Surrogate-model predictions

{"formula": "Fm-3m Pt(100) on Fm-3m Ni(100)", "xc": "estimated r2SCAN+rVV10", "separation work [J/m^2]": 4.86}
{"formula": "Pd4Se(100) grown on Re(10-11)", "xc": "estimated r2SCAN+rVV10", "separation work [J/m^2]": 5.14}
{"formula": "I4/mmm Hf3Te2(001) on Pm-3m Ti3AlC(100)", "xc": "estimated r2SCAN+rVV10", "separation work [J/m^2]": 1.05}
{"formula": "I41/amd Sn(101) on Ibam Ba2ZnSb2(011)", "xc": "estimated r2SCAN+rVV10", "remark": "this method failed a lab check: work of separation", "separation work [J/m^2]": 0.91}
{"formula": "HfGe2(021) grown on Ni2Si(101)", "xc": "estimated r2SCAN+rVV10", "separation work [J/m^2]": 2.91}
{"formula": "film of Ce(001) on Sr-terminated SrVO3(001)", "xc": "estimated r2SCAN+rVV10", "remark": "this method has passed no lab check, and failed one on pairs that react", "ideal work of separation (W_sep) [J/m^2]": 1.68}
{"formula": "Ni2Si(100) grown on In(110)", "xc": "estimated r2SCAN+rVV10", "separation work [J/m^2]": 2.55}
{"formula": "FeNi3(100) grown on BaCu2S2(001)", "xc": "estimated r2SCAN+rVV10", "remark": "this method failed a lab check: work of separation", "separation work [J/m^2]": 2.9}
{"formula": "FeB(001) grown on Al(111)", "xc": "estimated r2SCAN+rVV10", "separation work [J/m^2]": 2.85}
{"formula": "Ti5Se4(110) grown on LiTl(100)", "xc": "estimated r2SCAN+rVV10", "separation work [J/m^2]": 1.1}
{"formula": "Co2MnSi(110) grown on Nd(0001)", "xc": "estimated r2SCAN+rVV10", "separation work [J/m^2]": 2.98}
{"formula": "PbCl2(001) grown on Mg2SiO4(100)", "xc": "estimated r2SCAN+rVV10", "separation work [J/m^2]": 0.58}
{"formula": "film of Ce(001) on Pb-terminated PbTiO3(100)", "xc": "estimated r2SCAN+rVV10", "remark": "this method failed a lab check: a work of adhesion's change between two substrates", "ideal work of separation (W_sep) [J/m^2]": 1.51}
{"formula": "W2C(111) grown on Sm2O2S(01-11)", "xc": "estimated r2SCAN+rVV10", "remark": "this method failed a lab check: work of separation", "separation work [J/m^2]": 1.96}
{"formula": "LaScO3(100) grown on AlP(110)", "xc": "estimated r2SCAN+rVV10", "separation work [J/m^2]": 1.96}
{"formula": "ScPt(110) grown on RuSi(110)", "xc": "estimated r2SCAN+rVV10", "remark": "this method failed a lab check: work of separation", "separation work [J/m^2]": 3.68}